Learned estimates of DFT results for real and hypothetical materials (not calculations):

With ML-r2SCAN, we obtain for hexagonal Mg4RhNiN2 (No. 187) an elastic constant (C12) of 86 GPa. Calculations on tetragonal Hf4VFe3 (No. 123) with ML-r2SCAN yield an elastic constant (C12) of 74 GPa. Calculations on triclinic CaNaP3O9 (No. 1) with ML-r2SCAN yield an elastic constant (C12) of 31 GPa. Calculations on orthorhombic Ba5AlIr2O11 (No. 62) with ML-r2SCAN yield an elastic constant (C12) of 65 GPa. With ML-r2SCAN, we obtain for monoclinic Ba3(BO3)2 (No. 12) an elastic constant (C12) of 51 GPa. Calculations on tetragonal Sc2ZnSi (No. 123) with ML-r2SCAN yield an elastic constant (C12) of 65 GPa. With ML-r2SCAN, we obtain for rhombohedral Sc3Se2 (No. 166) an elastic constant (C12) of 47 GPa. Calculations on orthorhombic Li3Sr2NbN4 (No. 58) with ML-r2SCAN yield an elastic constant (C12) of 49 GPa. Calculations on triclinic GaTi2PtO6 (No. 1) with ML-r²SCAN+U yield an elastic constant (C12) of 165 GPa. Calculations on trigonal LaZnPt2P2 (No. 164) with ML-r2SCAN yield an elastic constant (C12) of 133 GPa. With ML-r2SCAN, we obtain for Zr9Zn5Co5Ag6 (P-3m1) an elastic constant (C12) of 92 GPa. Calculations on orthorhombic SrZnO2 (No. 63) with ML-r2SCAN yield an elastic constant (C12) of 70 GPa.